{"formula": "Pd8AgBi2", "sg": "C2/m", "xc": "ML-r²SCAN", "transverse sound velocity [km/s]": 1.58}
{"formula": "Ho2SbO2", "sg": "#139", "xc": "ML-r²SCAN", "transverse sound velocity [km/s]": 2.16}
{"formula": "ZnCu2Sr2", "sg": "#71", "xc": "ML-r²SCAN", "transverse sound velocity [km/s]": 1.89}
{"formula": "Ru2Ni2W3", "sg": "#65", "xc": "ML-r²SCAN", "transverse sound velocity [km/s]": 2.92}
{"formula": "AuRh2Co3In2ZnBa", "sg": "#99", "xc": "ML-r²SCAN", "transverse sound velocity [km/s]": 1.90}
{"formula": "MnIr2Ga3", "sg": "Cmmm", "xc": "ML-r²SCAN", "transverse sound velocity [km/s]": 2.28}
{"formula": "sodium orthoantimonate", "sg": "#13", "xc": "ML-r²SCAN", "transverse sound velocity [km/s]": 3.39}
{"formula": "NiMn3Sb3", "sg": "#25", "xc": "ML-r²SCAN", "transverse sound velocity [km/s]": 2.22}